Q: What does ML-r²SCAN+rVV10 give for the (111) surface of Ag4NiMnMg2P12 in Amm2?
A: The WF is 4.78 eV.

Task: estimate the ML-DFT-r2SCAN result for one oxygen and one hafnium atom with their lattice sites swapped in Hf2ON2 in C2/c (charge: 0).
Answer: E_f (close antisite pair) 11.31 eV

Q: What does ML-r²SCAN with HSE06 band edges give for a substitutional H impurity at the O site (H_{O}) in MoBaO4 in C2/m (remark: further charges may be stable)?
A: The (+/0) charge transition level above the VBM is 3.94 eV.

Task: estimate the ML-PBEsol + SOC result for Ir2Ca in Imma.
Answer: electrical resistivity at 300 K 54 micro-ohm cm

Q: What does ML-r²SCAN+rVV10 with HSE06 band edges give for a PrH2(111) (Fm-3m)/InF3(0001) (R-3c) Schottky contact (remark: this method failed a lab check; 4f levels left out)?
A: The electron Schottky barrier is -0.05 eV.

Task: estimate the ML-DFT-r2SCAN result for amorphous Al46Mg40Sc14 oxide (remark: a learned potential made the glass).
Answer: estimated gap with tail states 3.89 eV

Q: What does ML-DFT-r2SCAN give for the (10-12) surface of Ru12Th2P7 in P-3?
A: The specific surface energy is 2.00 J/m^2.

Task: estimate the ML-DFT-r2SCAN result for RuNb3C in Cmcm.
Answer: estimated band gap E_g 0.00 eV

Q: What does ML-DFT-r2SCAN give for TiK2F6 in P-62m (at a temperature of 300 K)?
A: The isotopically pure lattice thermal conductivity is 1.03 W/(m K).

Q: What does ML-DFT-r2SCAN give for ScSn2RhSe2O5 in I4/mmm?
A: The high-frequency dielectric constant ε_∞ is 7.27.

Task: estimate the ML-DFT-HSE06 result for a substitutional Nd impurity at the Zn site (Nd_{Zn}) in chalcopyrite SnZnSb2 (remark: further charges may be stable; 4f levels left out).
Answer: (+/0) charge transition level above the VBM 0.53 eV

Q: What does ML-DFT-r2SCAN give for Ru in an hcp Co matrix (T = 750 K)?
A: The free energy of grain boundary segregation is -0.20 eV.